Estimates, from a fitted model

# ML-estimated hardness [GPa]; ML-estimated enthalpy of formation [eV/atom]; ML-estimated bulk modulus [GPa]; ML-estimated θ_D [K]; ML-estimated volume per atom [Å³]
Mg2Te 1.26 -0.68 38 250 26.5
CuB4IrPb2 6.4 0.03 130 260 13.45
Ta2In 4.18 -0.04 160 270 18.92